To the reader: each result here is what a machine-learned model estimates the named functional would give, not a calculation or measurement. Some random noise has been added.

With ML-estimated DFT (r2SCAN), the work of adhesion (energy per area to part the interface into relaxed surfaces, leaving the impurity where the energy is lower) for the Ru(0001)/NbC(001) interface after the addition of fluorine at an areal density of 2.1 nm^-2 (remark: not checked against measurements) is 1.4 J m⁻².
Q: What is the ML-estimated DFT (r2SCAN) relaxed separation energy per unit area for the interface between Co(0001) and Y2O3(110) containing an amount of magnesium equivalent to 2/3 ML (remark: not checked against measurements)? A: about 0.9 J m⁻².
The ML-estimated DFT (r2SCAN) number for the work of separation of C-ended W2C(110) covered first with 7.5e14 fluorine atoms per square centimetre and then with Ru(0001) (remark: not checked against measurements) is 0.3 J m⁻².
For Cr(110)/VSi-ended V3Si(001) with carbon at 9.9 atoms per nm² between film and substrate (remark: this method has passed no lab check, and failed one on pairs that react), the separation energy per unit area (after relaxation, impurity kept on the side that minimizes the energy) at the ML-estimated r2SCAN+rVV10 level of theory is 4.3 J m⁻².
In the ML-estimated r2SCAN+rVV10 description of Cu(001)/NiSi(011) with 5.3 fluorine atoms per square nanometre between film and substrate (remark: this method has passed no lab check, and failed one on pairs that react), the separation energy per unit area (after relaxation, impurity kept on the side that minimizes the energy) is 0.81 J m⁻².
Method: ML-estimated r2SCAN+rVV10; property: relaxed adhesion energy (work per area to split the interface, minimized over which surface keeps the impurity); structure: the Bi(0001)/NiSi2(110) interface with a sheet density of 7.3e14 hydrogen atoms per cm² (remark: this method has passed no lab check, and failed one on pairs that react); value: 0.50 J m⁻².
According to ML-estimated r2SCAN+rVV10, the film-substrate work of separation (including relaxation, with the impurity remaining on the surface where it is more stable) for the NiAl(110)-on-Ni2B(112) interface carrying nitrogen at 3.5 atoms per nm² (remark: this method has passed no lab check, and failed one on pairs that react) equals 3.0 J m⁻².
This section concerns Rh(111) on TiSi(110) with oxygen at a coverage of 0.53 ML between them (remark: not checked against measurements), whose interfacial work of separation (both surfaces relaxed, impurity retained by the one that binds it more strongly) in ML-estimated DFT (r2SCAN) is 2.8 J m⁻².
Entry for the interface between Rh(111) and LiF(110) containing oxygen at 1/2 monolayer coverage (remark: this method failed a lab check: a work of adhesion's change between two substrates): ML-estimated r2SCAN+rVV10 relaxed film-substrate work of separation = 0.37 J m⁻².
The predicted relaxed interfacial work of separation for an overlayer of Al3Sc(111) on CaF2(111) with boron at a dose of 9.0e14 cm^-2 at the buried interface (remark: not checked against measurements), using ML-estimated DFT (r2SCAN), is 0.5 J m⁻².
Note that the ML-estimated r2SCAN+rVV10 relaxed work of adhesion for a layer of Ni(111) on a substrate of VN(110) with fluorine at a coverage of 0.42 ML sandwiched between them (remark: this method has passed no lab check, and failed one on pairs that react) is 0.5 J m⁻².
Here the relaxed work of separation (cost per unit area of detaching the film, with the impurity on the more favourable face) for Ta2O5(111) covered first with fluorine at 14.0 atoms per nm² and then with Cr(110) (remark: this method failed a lab check: a work of adhesion's change between two substrates) is given by ML-estimated r2SCAN+rVV10 as about 0.3 J m⁻².
The ML-estimated r2SCAN+rVV10 data give the work of separation for TiN(001) on Ti-ended TiB2(0001) with 0.41 ML of oxygen where the two meet (remark: this method has passed no lab check, and failed one on pairs that react) as 1.4 J m⁻².
